Estimated by a model fitted to DFT

compound; symmetry; case; functional; E_b for Ca_Si^{0} + Hf_Si^{0} → (Ca_Si–Hf_Si)^{0} (positive means attraction) [eV]
quartz (SiO2); No. 154; Hf atom occupying a Si lattice site neighboring a Ca atom occupying a Si lattice site; ML-predicted HSE06; 1.28